{"compound": "ScZrSbO₆", "space_group": "No. 102", "method": "ML-DFT (r2SCAN)", "maximum energy harvesting figure of merit [GPa]": 0.61}
{"compound": "BeAl2SiO6", "space_group": "C2", "method": "ML-r²SCAN+rVV10", "elastic stiffness constant C13 [GPa]": 103}
{"compound": "Sr₄Ac₂HfCu₃Pd₅", "space_group": "No. 38", "method": "ML-DFT (r2SCAN)", "mean imaginary dielectric constant ε₂ due to interband transitions at wavelengths of 800 to 2500 nm": 32.9}
{"compound": "CuAu(101) deposited on calcium oxide (001)", "method": "ML-r²SCAN+rVV10", "remark": "this method failed a lab check", "wetting angle θ [°]": 112}
{"compound": "C-type gadolinia", "system": "(1 1 0) surface, from the bulk band edges", "method": "ML-hybrid DFT (HSE06)", "electron affinity [eV]": 0.41}
{"compound": "NiRuRhSb (nickel ruthenium rhodium antimonide)", "space_group": "No. 216", "method": "ML-DFT (r2SCAN)", "elastic stiffness constant C44 [GPa]": 104.4}
{"compound": "Sc₃InN(100) grown on Sb₂Te₂Se(0001)", "method": "ML-r²SCAN+rVV10", "minimum interfacial distance [Å]": 2.89}
{"compound": "I-42d ZnGeP2(110) on P-3m1 ThCu2P2(0001)", "method": "ML-r²SCAN+rVV10", "interface dipole potential [eV]": 0.39}